Rough figures, taken from calculations and perturbed at random

When the complex formed by a substitutional Hf impurity at the Al site and the O vacancy in theta-Al<sub>2</sub>O<sub>3</sub> is calculated with approximate hybrid DFT (HSE06) (remark: Hf_Al–v_O(+3) has rearranged away from the named sites), the binding energy (positive if they attract) (Hf_Al(+1) + v_O(+2) → Hf_Al–v_O(+3)) is -0.69 eV. We ran approximate hybrid DFT (HSE06) on the complex formed by a substitutional Y impurity at the Ti site and a substitutional Y impurity at the Ti site in anatase TiO<sub>2</sub> and found that its binding energy (positive if they attract) (Y_Ti(0) + Y_Ti(0) → Y_Ti–Y_Ti(0)) is 0.19 eV. We ran approximate hybrid DFT (HSE06) on the complex formed by a substitutional Cl impurity at the O site and a H interstitial in monoclinic ZrO<sub>2</sub> and found that its transition level below conduction band (+4/+2) is 5.05 eV. When the complex formed by a substitutional Si impurity at the Hf site and the Hf vacancy in monoclinic HfO<sub>2</sub> (P2<sub>1</sub>/c) is calculated with approximate hybrid DFT (HSE06) (remark: the host may rearrange around Si_Hf–v_Hf(0); Si_Hf–v_Hf can rearrange into a lower defect; the host may rearrange around v_Hf(0)), the binding energy (positive if they attract) (Si_Hf(0) + v_Hf(0) → Si_Hf–v_Hf(0)) is 0.53 eV. When the complex formed by a substitutional Ge impurity at the Ga site and interstitial N in hexagonal GaN is calculated with approximate hybrid DFT (HSE06), the binding energy (positive if they attract) (Ge_Ga(+1) + N_i(-1) → Ge_Ga–N_i(0)) is 1.03 eV. We ran approximate hybrid DFT (HSE06) on a carbon–silicon divacancy in 3C-SiC (F-43m) and found that its transition level above valence band (+1/0) is 1.37 eV. When the complex formed by a substitutional Al impurity at the Mg site and a substitutional N impurity at the O site in B1 MgO is calculated with approximate hybrid DFT (HSE06), the transition level above valence band (+1/0) is 1.68 eV. We ran approximate hybrid DFT (HSE06) on the complex formed by a substitutional Si impurity at the Al site and the N vacancy in wurtzite AlN and found that its binding energy (positive if they attract) (between neutral defects) is 2.09 eV. We ran approximate hybrid DFT (HSE06) on the complex formed by a substitutional Si impurity at the Al site and the Al vacancy in zinc-blende AlAs (remark: Si_Al–v_Al can rearrange into a lower defect; v_Al can rearrange into a lower defect) and found that its binding energy (positive if they attract) (between neutral defects) is 2.18 eV. When the complex formed by Te at a substitutional site and a F interstitial in diamond cubic Si is calculated with approximate hybrid DFT (HSE06), the transition level above valence band (+1/0) is 1.27 eV. We ran approximate hybrid DFT (HSE06) on Mn migration by the interstitial mechanism in ZrSiO4 (I41/amd) (zircon-type, charge 0, unpaired electrons: 3) and found that its migration barrier (along [0 0 1]) is 0.34 eV. When the complex formed by a substitutional F impurity at the O site and the O vacancy in HfZrO<sub>4</sub> (Pc) (ordered alloy structure) is calculated with approximate hybrid DFT (HSE06), the transition level above valence band (+3/+2) is 4.12 eV.